Machine-learning estimates, not calculations

Within surrogate HSE06, a F substitutional on O next to a Zr substitutional on Ga in β-Ga2O3 (C2/m) is found to have an Eb for Fermi level at the conduction band minimum (energy cost of separating the pair) of -0.62 eV.
Within ML-predicted HSE06, F on O's site next to S on O's site in wurtzite BeO (P63mc) is found to have an Eb for neutral defects (energy cost of separating the pair) of 0.58 eV.
A Fe substitutional on Ti next to a La substitutional on Ti in rutile (TiO2) was studied in ML-predicted HSE06, where its Eb for (Fe_Ti–La_Ti)[0] formed from Fe_Ti[+1] + La_Ti[-1] (energy cost of separating the pair) equals 0.29 eV.
A Sr substitutional on Mo next to an interstitial H atom in 2H-MoS2 (P63/mmc) was studied in ML-HSE06, where its Eb for (Sr_Mo–H_i)[0] formed from Sr_Mo[-1] + H_i[+1] (energy cost of separating the pair) equals 1.12 eV.
Within ML-estimated HSE06, an As substitutional on Sn next to an interstitial F atom in rutile SnO2 is found to have an Eb for neutral defects (energy cost of separating the pair) of 2.41 eV.
Within ML-estimated HSE06, a Nb substitutional on Hf next to a W substitutional on Hf in monoclinic HfO2 (P21/c) is found to have an Eb for (Nb_Hf–W_Hf)[-1] formed from Nb_Hf[-1] + W_Hf[0] (energy cost of separating the pair) of 0.08 eV.
Interstitial F next to interstitial Na in wurtzite GaN (P63mc) was studied in surrogate HSE06, where its Eb for (F_i–Na_i)[+2] formed from F_i[+1] + Na_i[+1] (energy cost of separating the pair) equals -0.03 eV.
Within ML-predicted HSE06, a Ba substitutional on Zr next to a Cl substitutional on O in monoclinic ZrO2 (P21/c) is found to have an Eb for (Ba_Zr–Cl_O)[-1] formed from Ba_Zr[-2] + Cl_O[+1] (energy cost of separating the pair) of 1.1 eV.
Within ML-predicted HSE06, Ga on Si's site next to interstitial Cl in diamond cubic Si (Fd-3m) is found to have an Eb for neutral defects (energy cost of separating the pair) of 1.84 eV.
Within surrogate HSE06, a Ta substitutional on W next to a native W interstitial in 2H-WSe2 (P63/mmc) is found to have an Eb for neutral defects (energy cost of separating the pair) of 1.82 eV.
A Sn substitutional on Ga next to an interstitial H atom in GaSb was studied in surrogate HSE06, where its Eb for neutral defects (energy cost of separating the pair) equals 1.05 eV.
A F substitutional on O next to a Sr substitutional on Zn in ZnO was studied in ML-HSE06, where its Eb for neutral defects (energy cost of separating the pair) equals 0.28 eV.